Surrogate-model predictions for possibly hypothetical materials

Q: What does ML-HSE06 with spin–orbit coupling give for the GaAs1−xSbx (x = 0.875)/AlAs1−xSbx (x = 0.75) heterojunction, pseudomorphic on GaSb(001) (remark: this method failed a lab check)?
A: The valence band step from AlAs0.25Sb0.75 to GaAs0.125Sb0.875 is 0.5 eV.